Properties predicted by machine learning for possibly hypothetical materials:

SrMg4Al5 (P4/mmm) by ML-r2SCAN → lowest plasma frequency 4.7 eV
Sr4Cu2Ir15Rh5 (P1) by ML-r2SCAN → lowest plasma frequency 1.6 eV
TiNiOs2 (P4/mmm) by ML-r2SCAN → lowest plasma frequency 5.3 eV
Lu4Ge2C (I4/mmm) by ML-r2SCAN → lowest plasma frequency 1.0 eV
Sr3CoAl3Ni2 (P-62m) by ML-r2SCAN → lowest plasma frequency 2.3 eV
ordered Sr0.4Ca0.6Mg (Cmc21) by ML-r2SCAN → lowest plasma frequency 2.5 eV
Y5AuIn4 (P4/mmm) by ML-r2SCAN → lowest plasma frequency 2.6 eV
Sc5InGa2 (I4/mcm) by ML-r2SCAN → lowest plasma frequency 1.6 eV